Estimates from a network trained on simulations for real and hypothetical materials:

## H2 N6 Pr4 Th1 Zr1 (Cmm2)
ML-r2SCAN results
electron effective mass m*: 0.6 m₀

## Ga1 La2 Mo1 O12 Ta1 W1 (P-1)
ML-r2SCAN results
estimated bandgap energy: 0.7 eV